# ML estimates for known or invented materials (not first-principles results)

In3AsSe3(31-3) (space group Cm) / ML-r²SCAN+rVV10 / ionization energy: 5.70 eV